Task: estimate the ML-HSEsol result for CdMg$_{3}$K$_{24}$Cl$_{32}$ (Pm$\bar{3}$m).
Answer: predicted band gap 5.70 eV

Task: estimate the ML-DD-r2SCANH with spin-orbit coupling result for AlRb$_{3}$P$_{2}$ (Ibam).
Answer: predicted band gap 1.94 eV

Q: What does ML-HSEsol give for Sn$_{8}$TlAg$_{6}$Br$_{24}$ (C2)?
A: The predicted band gap is 0.49 eV.

Q: What does ML-HSE06 hybrid DFT give for C$_{14}$H$_{24}$Cl$_{12}$VN$_{8}$Nb$_{6}$ (Fm$\bar{3}$m)?
A: The predicted band gap is 1.74 eV.

Q: What does ML-HSE06 hybrid DFT give for BaLu2F8 (C2/m)?
A: The predicted band gap is 9.51 eV.

Q: What does ML-HSE06 hybrid DFT give for Tl$_{3}$KSe$_{2}$ (C2/m)?
A: The predicted band gap is 0.98 eV.

Task: estimate the ML-HSE06 hybrid DFT result for Li$_{4}$Ge$_{5}$O$_{12}$ (P$\bar{1}$).
Answer: predicted band gap 5.05 eV

Task: estimate the ML-DD-RSH-CAM with spin-orbit coupling result for CdMg$_{2}$S$_{3}$ (Cmc2$_{1}$).
Answer: predicted band gap 4.64 eV